Surrogate-model predictions

When a Nb-for-Hf substitution next to the Li interstitial in m-HfO2 is calculated with estimated HSE06, the binding energy of the complex ((Nb_Hf-Li_i)′ from Nb_Hf′ + Li_i^×, isolated defects minus complex) is 0.37 eV.